Values estimated by a neural network

When the Al₀.₅₆₂₅Ga₀.₄₃₇₅As₀.₉₃₇₅Sb₀.₀₆₂₅/In₀.₆₂₅Al₀.₃₁₂₅Ga₀.₀₆₂₅As interface, pseudomorphic on InP(001) is calculated with ML-HSE06+SOC (remark: this method failed a lab check), the conduction band offset (In₀.₆₂₅Al₀.₃₁₂₅Ga₀.₀₆₂₅As relative to Al₀.₅₆₂₅Ga₀.₄₃₇₅As₀.₉₃₇₅Sb₀.₀₆₂₅) is -0.5 eV.
When intermetallic Hf₂Zn₂Au [Cmmm, No. 65] is calculated with ML-r2SCAN, the bulk resistivity at room temperature is 35 uOhm cm.
We ran ML-r2SCAN on intermetallic Mg₂AgZn [P4/mmm, No. 123] and found that its plasma energy is 8.1 eV.
We ran an ML model of a dielectric-dependent hybrid+SOC on the KTaₓNb₁₋ₓO₃ (x = 0.75)/PbHfₓSn₁₋ₓO₃ (x = 0.25) interface, pseudomorphic on NdInO₃(001) (remark: this method failed a lab check) and found that its valence band offset (KTa₀.₇₅Nb₀.₂₅O₃ relative to PbHf₀.₂₅Sn₀.₇₅O₃) is -0.5 eV.
We ran ML-HSE06 on bismuth molybdenum oxide (Bi₂MoO₅) [P2₁/c, No. 14] and found that its estimated band-gap energy is 0.9 eV.
We ran ML-r²SCAN+rVV10 on the (100) surface plane of magnesium beryllium sulfide (MgBe₂S₃) [Pmna, No. 53] and found that its surface energy is 0.7 J m-2.
When strontium zinc titanium nitride (SrZnTi₂N₄) [C222₁, No. 20] is calculated with ML-r2SCAN, the electron band mass is 0.9 m₀.
We ran ML-r2SCAN on a neutral O vacancy in barium indium oxide (BaIn₂O₄) [P2₁/c, No. 14] (under oxygen-rich conditions) and found that its formation energy E_f is 3.6 eV.